None of the values below was calculated or measured; each is a machine-learned estimate of what the named method would yield. Some random noise has been added.

Applied to an interstitial Sc atom at the interface that Si(111) forms with Pd (fcc) (remark: an idealized interface), estimated r2SCAN gives the best-site segregation energy as about -2.21 eV.
This section concerns one S atom in place of a host Si atom at the junction of ScZn12 (relaxed from COD 1527690) and Si(111) (remark: an idealized interface), whose dopant segregation energy (best interface site relative to the semiconductor interior, negative if the interface is preferred) in estimated r2SCAN is about -1.78 eV.
Property: dopant segregation energy (positive if the dopant prefers the semiconductor interior to every interface site); system: amorphous Y2Zr2O7 on Si3Ge(001) with an interstitial Cu atom at the interface (remark: an idealized interface; a learned potential made the glass); estimated r2SCAN value: -0.45 eV.
The estimated r2SCAN value of the minimum segregation energy (interface minus semiconductor interior, at the most favourable site) for an interstitial Nb atom at the interface of Si(001) with an overlayer of amorphous Al2Mg2O5 (remark: an idealized interface; a learned potential made the glass) is -0.6 eV.
The bulk-to-interface transfer energy (dopant energy at the best interface site minus that in the semiconductor) that estimated r2SCAN assigns to substitutional Te on the Si site in the interfacial region of amorphous Zr0.9Y0.1O1.95/Si(001) (remark: an idealized interface; a learned potential made the glass) is -0.8 eV.
System: an interstitial Hf atom at the interface of Ge(001) with an overlayer of amorphous La0.6Al0.4O1.5 (remark: an idealized interface; a learned potential made the glass); functional: estimated r2SCAN; best-site segregation energy (interface minus semiconductor interior): -5.9 eV.
Checked the estimated r2SCAN segregation energy (energy change on moving the dopant from inside the semiconductor to its most stable interface site) for the Hf_i defect at the buried interface of amorphous Al0.6Hf0.4O1.7-covered SiGe(001) (remark: an idealized interface; a learned potential made the glass) and got about -4.19 eV.
For a single Ag interstitial at the boundary between Si(001) and a film of amorphous In0.9P0.1O1.6 (remark: an idealized interface; a learned potential made the glass), the best-site segregation energy expected from estimated r2SCAN is -1.2 eV.
Evaluating the solute segregation energy (energy with the dopant at its preferred interface site less that with it in the semiconductor) for the C_Ge substitutional defect at the boundary between Ge(110) and a film of Hf5Si3 (Mn5Si3 type) (remark: an idealized interface) with estimated r2SCAN gives -2.2 eV.
At the estimated r2SCAN level, the segregation energy (energy change on moving the dopant from inside the semiconductor to its most stable interface site) for substitutional Sb at the Si(111) face beneath a layer of V3Pd (remark: an idealized interface) is -1.1 eV.
The interfacial segregation energy (energy at the preferred interface site, taking the semiconductor interior as zero) for interstitial Ti at the Er/Si(111) interface (remark: an idealized interface), according to estimated r2SCAN, is -0.89 eV.
Estimated r2SCAN segregation energy (minimum dopant energy over interface sites minus its energy within the semiconductor) for Mo at an interstitial site at the junction of IrSi and SiGe(110) (remark: an idealized interface): -0.3 eV.
